According to an ML model of a dielectric-dependent hybrid + SOC, β-Al0.5Ga1.5O3/β-Al1.25Ga0.75O3 on a (001) β-Al1.25In0.5Ga0.25O3 substrate (remark: this method failed a lab check) has a barrier height for holes going from the first layer to the second layer of 0.22 eV.
According to ML-DFT-r2SCAN, the (0001) surface of Pd3Zn3Si in R-3m has a WF of 4.54 eV.
According to ML-r²SCAN+rVV10, neutral Va(Te) in RbAlTe2 in I4/mcm (tellurium chemical potential at its upper limit) has a formation enthalpy of 3.15 eV.
At the ML-HSE06 + SOC level, GaAs0.375P0.625/In0.0625Ga0.9375P on GaP(001) (remark: this method failed a lab check) shows a barrier height for holes going from the first layer to the second layer of 0.28 eV.
At the ML-r²SCAN+rVV10 level, the (101) surface of YRhBi2 in I4/mmm shows a surface formation energy of 0.85 J m-2.
According to ML-r²SCAN+rVV10, TiO(IO3)2 in Cmc21 (remark: without LO-TO splitting) has a highest phonon wavenumber at q = 0 (without LO–TO splitting) of 901 cm⁻¹.
At the ML-r²SCAN+rVV10 level, amorphous ZnLaTaOx (Zn:La:Ta = 50:37:13) (remark: a learned potential made the glass) shows a formation energy relative to the pure elements of -2.71 eV atom⁻¹.
According to ML-DFT-r2SCAN, LaAg6Si3 in P4/mmm has a predicted bandgap of 0.00 eV.
According to ML-r²SCAN+rVV10, BaAgP in P213 has a bulk modulus B_0 of 55 GPa.
According to ML-r²SCAN+rVV10 on a learned potential's paths, K(i) migration in KCdZnCl5 in C2/c (ion charge: 1, path: the easiest) has an activation barrier for hopping of 0.33 eV.
At the ML-r²SCAN+U and HSE06 level, K3Np3UCd4AuCl24 in C2/m shows a static ε_r of 7.9.
According to ML-DFT-r2SCAN, Cd2NiIrAl in I4mm has a shear modulus G of 50 GPa.
At the ML-r²SCAN on a learned potential's paths level, Ca migration by the vacancy mechanism in BaCa3Cu8P8 in C2/m (path: the easiest) shows an activation barrier for hopping of 1.99 eV.
At the ML-r²SCAN+rVV10 level, MgMo2O4 in Ima2 shows a shear modulus G of 48.8 GPa.
At the ML-r²SCAN+U level, MnAlCl5 in Immm shows an electron effective mass of 2.8 m₀.
At the ML-DFT-HSE06 level, amorphous Si-Sc-Mg-Ta-O-N (cation ratio Si:Sc:Mg:Ta = 78:13:5:4, N/(N+O) = 0.37) (remark: a learned potential made the glass) shows a predicted band gap (tail states included) of 4.06 eV.
According to ML-DFT-HSE06, amorphous As80Ti14Y6 oxynitride with 25% N (remark: a learned potential made the glass) has a predicted band gap (tail states included) of 3.03 eV.
According to ML-r²SCAN+rVV10, amorphous niobium zirconium silicon oxide (Zr/(Nb+Zr+Si) = 0.16, Si/(Nb+Zr+Si) = 0.08) (remark: a learned potential made the glass) has a density ρ of 4.24 g cm⁻³.
According to ML-PBEsol + SOC, YMg2Pd3 in Cmmm has a ρ(300 K) of 13.1 uOhm cm.
At the ML-r²SCAN+rVV10 with HSE06 band edges level, an olivine-type BeAl2O4(101)/orthorhombic MoO3(100) heterostructure shows a barrier height for holes going from the film to the substrate of 1.48 eV.
According to an ML model of a dielectric-dependent hybrid + SOC, CaZr0.25Hf0.75O3/Ba0.5Ca0.5Hf0.75Ti0.25O3 on YScO3(001) (remark: this method failed a lab check) has a barrier height for holes going from the first layer to the second layer of -0.08 eV.
According to ML-r²SCAN+rVV10, a (10-2)-oriented CsAl2ReHf3 surface in P21/m has a WF of 2.54 eV.
At the ML-DFT-r2SCAN level, Zn(OCN)2 in C2/c shows a hole effective mass m_h* of 4.3 m₀.
According to ML-r²SCAN on a learned potential's paths, Zn(i) migration in zinc molybdate in I41/a (ion charge: 2, path: the easiest) has an activation barrier for hopping of 0.70 eV.
At the ML-r²SCAN+rVV10 with HSE06 band edges level, a trigonal GaPO4(10-10)/kesterite-type Cu2ZnSnS4(100) heterostructure, coincidence cell 2 shows a barrier height for holes going from the film to the substrate of -4.36 eV.
At the ML-r²SCAN+rVV10 with HSE06 band edges level, a cubic CsF(100)/cubic Mg3NF3(100) heterostructure shows a barrier height for holes going from the film to the substrate of -3.42 eV.
According to ML-r²SCAN+rVV10, amorphous lead phosphorus zirconium oxide (P/(Pb+P+Zr) = 0.07, Zr/(Pb+P+Zr) = 0.05) (remark: a learned potential made the glass) has a modulus of elasticity of 31.3 GPa.
According to ML-DFT-r2SCAN, a (0001)-oriented Rb3AlNb2O8 surface in P-3m1 has an ionization energy of 5.81 eV.
According to ML-DFT-r2SCAN, Eu6Ti4NbO12 in Cmcm has a bulk modulus B_0 of 138 GPa.
At the ML-DFT-HSE06 level, BaB2O8 in Cm shows an E_form of -1.56 eV atom⁻¹.
At the ML-r²SCAN+rVV10 level, amorphous Hf-Al-O-N (cation ratio Hf:Al = 85:15, N/(N+O) = 0.62) (remark: a learned potential made the glass) shows a density ρ of 9.42 g cm⁻³.
At the ML model of a dielectric-dependent hybrid + SOC level, β-Al0.5In0.5GaO3/β-Ga2O3 on a (−201) β-Al1.25In0.5Ga0.25O3 substrate (remark: this method failed a lab check) shows a barrier height for holes going from the first layer to the second layer of 0.37 eV.